Estimates, from a fitted model

For each compound: ML-estimated enthalpy of formation ΔH_f [eV atom⁻¹]; ML-estimated bulk modulus [GPa]
lanthanum silver selenide (LaAgSe₂) -1.5 56
Cs₃Re₃Te₂O₁₆ -1.7 31.5
zirconium nickel germanide (Zr₂Ni₂Ge₃) -0.78 155
Nd₂Ge₂O₇ (neodymium digermanate) -2.9 133
YBrO -3.3 42.9
CsO3 -0.68 15.9
Li₃SiSe₂ -1.0 31.7
Mn0.01Fe0.99N2 0.14 217
Ba-In-Cu compound BaIn₉Cu₂ -0.20 49.8
niobium tin fluoride (NbSnF₇) -2.9 30.5
Nb-Rh compound NbRh₂ -0.43 260
thulium gallium oxide (TmGaO₃) -3.1 185
Ca-Ga-Y compound CaGa₀.₆Y₁.₄ [P6₃/mmc] -0.33 38.0
BaP₂H₂Au₂O₁₀ -1.8 38.4
CeTe₀.₉Se₀.₁ -1.8 60
lithium titanium manganese oxide (Li₂Ti₀.₃Mn₀.₇O₃) -2.4 112